{"formula": "Be14HfBa2Po7Se11", "sg": "C2", "xc": "ML-r2SCAN meta-GGA", "mean lattice thermal conductivity with one isotope of each element at 300 K by the Boltzmann equation in r2SCAN [W/(m K)]": 2.54}